# Output of a DFT surrogate for possibly hypothetical materials (not calculations)

melt-quenched amorphous Sn-Te (50 at.% Te, balance Sn) / ML-hybrid DFT (HSE06) (remark: a learned potential made the glass) / predicted band gap excluding tail states 1.41 eV
amorphous Ge14Si8Te78 / ML-hybrid DFT (HSE06) (remark: a learned potential made the glass) / predicted band gap excluding tail states 1.32 eV
melt-quenched amorphous Pb$_{0.18}$Si$_{0.19}$Sb$_{0.36}$Se$_{0.27}$ / ML-r2SCAN+D3 (remark: a learned potential made the glass) / predicted band gap excluding tail states 1.26 eV
melt-quenched amorphous As$_{0.48}$Sb$_{0.07}$Te$_{0.45}$ / ML-r2SCAN+D3 (remark: a learned potential made the glass) / predicted band gap excluding tail states 1.02 eV
melt-quenched amorphous silicon yttrium titanium oxynitride (Y/(Si+Y+Ti) = 0.28, Ti/(Si+Y+Ti) = 0.07, N/(N+O) = 0.09) / ML-DFT (r2SCAN) (remark: a learned potential made the glass) / predicted E$_g$ including tail states 2.97 eV
melt-quenched amorphous Ge$_{0.19}$As$_{0.12}$Te$_{0.38}$Se$_{0.31}$ / ML-r2SCAN+D3 (remark: a learned potential made the glass) / predicted band gap excluding tail states 1.23 eV
melt-quenched amorphous Ga$_{0.37}$Sb$_{0.13}$Te$_{0.43}$S$_{0.07}$ / ML-hybrid DFT (HSE06) (remark: a learned potential made the glass) / predicted band gap excluding tail states 1.73 eV
melt-quenched amorphous Ge$_{0.2}$As$_{0.24}$Te$_{0.49}$Se$_{0.07}$ / ML-hybrid DFT (HSE06) (remark: a learned potential made the glass) / predicted band gap excluding tail states 1.42 eV
melt-quenched amorphous Sc$_{0.54}$Y$_{0.26}$Si$_{0.13}$Ti$_{0.07}$O$_{1.6}$ / ML-DFT (r2SCAN) (remark: a learned potential made the glass) / predicted E$_g$ including tail states 3.65 eV
amorphous Sb22As5S73 / ML-hybrid DFT (HSE06) (remark: a learned potential made the glass) / predicted band gap excluding tail states 2.06 eV
amorphous Sb9As9Si6S55Se21 / ML-hybrid DFT (HSE06) (remark: a learned potential made the glass) / predicted band gap excluding tail states 2.39 eV
amorphous Sb60Mg34Al6 oxide / ML-DFT (r2SCAN) (remark: a learned potential made the glass) / predicted E$_g$ including tail states 2.77 eV